* Fm-3m LiBr(100) on Cmcm Sr2Ta2O7(010): ML-r2SCAN+rVV10 (remark: this method failed a lab check) separation work 0.6 J m-2
* tetragonal CaMoO4 (001)/orthorhombic Ru2Si (001): ML-r2SCAN+rVV10 (remark: this method failed a lab check) separation work 1.1 J m-2
* hexagonal C (0001)/orthorhombic PdF4 (110): ML-r2SCAN+rVV10 (remark: this method failed a lab check) separation work 0.6 J m-2
* P4/nmm LaSF(001) on Pnnm FeP2(001): ML-r2SCAN+rVV10 (remark: this method failed a lab check) separation work 1.3 J m-2
* Pnma Ir2Si(100) on P-3m1 SrMg2Bi2(10-11): ML-r2SCAN+rVV10 (remark: this method failed a lab check) separation work 2.4 J m-2
* Fm-3m Ni(111) on P63/mmc Ru(10-11): ML-r2SCAN+rVV10 (remark: this method failed a lab check) separation work 5.3 J m-2
* trigonal SrSb2O6 (10-12)/hexagonal AlN (10-10): ML-r2SCAN+rVV10 (remark: this method failed a lab check) separation work 2.4 J m-2
* cubic NaCl (110)/rhombohedral Ga2O3 (01-12), fit 3: ML-r2SCAN+rVV10 (remark: this method failed a lab check) separation work 0.7 J m-2
* layered LiNbO2 (0001)/cubic InSb (100): ML-r2SCAN+rVV10 (remark: this method failed a lab check) separation work 0.7 J m-2
* Pnma Sr2Ge(001) on I4/mmm Pr2O2Te(103): ML-r2SCAN+rVV10 (remark: this method failed a lab check) separation work 0.8 J m-2
* HfO2 (011) (Pbca)/cubic ErAuSn (110): ML-r2SCAN+rVV10 (remark: this method failed a lab check) separation work 1.7 J m-2
* cubic LaMg2 (111)/TiSi2 (111) (Fddd), fit 2: ML-r2SCAN+rVV10 (remark: this method failed a lab check) separation work 2.4 J m-2